Estimates for ideal, clean interfaces

Formula; Theory; Interface separation energy [J/m^2]
Pbcn W2C(010) on Fm-3m YB12(111); surrogate r²SCAN+rVV10; 5.46
P6/mmm VB2(10-11)/Pm-3n V3Sn(110) interface; surrogate r²SCAN+rVV10; 5.25
P-3m1 Ti2O(10-10)/P63/mmc Be(0001) interface; surrogate r²SCAN+rVV10; 3.94
P-31m SrSb2O6(11-20)/Cmc21 Al4CO4(110) interface; surrogate r²SCAN+rVV10; 2.28